Estimates, from a fitted model

Columns: ML-estimated band gap [eV]; ML-estimated highest zone-centre phonon frequency [cm⁻¹]; ML-estimated Debye temperature [kelvin]; ML-estimated bulk modulus K [gigapascals]; ML-estimated total thermal conductivity [W/(m K)]
tetragonal Sr<sub>1.9</sub>Ca<sub>0.1</sub>NiWS<sub>6</sub> (I4/m) is 1.10, 455, 262, 62, 1.09
Si<sub>0.05</sub>C<sub>0.95</sub> is 4.38, 1402, 1763, 360, 502
Ca2Sr2Rh4O10 is 1.41, 641, 394, 140, 2.79
K2TiAu2S4 is 2.22, 421, 180, 25, 0.79
P<sub>3</sub>Ru<sub>2</sub> is 0.87, 506, 564, 200, 17.5
Pb<sub>3</sub>Al<sub>6</sub>Mn<sub>5</sub>Cs<sub>12</sub>S<sub>23</sub> is 2.60, 474, 181, 24, 0.60
AlAs0.05P0.95S4 is 3.38, 614, 247, 17, 2.81
Sr<sub>0.8</sub>Ca<sub>0.2</sub>ZnSO is 3.58, 608, 334, 72, 2.05
orthorhombic BaYRbSe<sub>3</sub> (Cmcm) is 2.94, 194, 203, 33, 1.46
Cd<sub>4</sub>MgSe<sub>5</sub> is 2.16, 286, 188, 52, 2.88
CdInBiS is 0.35, 255, 154, 47, 1.16
SmB(NbO4)2 is 4.17, 1176, 462, 160, 2.32
Sr3As4O9 is 3.80, 806, 296, 42, 1.82
LaAuSiS<sub>4</sub> is 2.92, 530, 232, 49, 0.92
AsGa<sub>0.33</sub>In<sub>0.67</sub> is 0.61, 247, 265, 63, 8.2
Ga3O4 is 4.66, 756, 540, 180, 12.2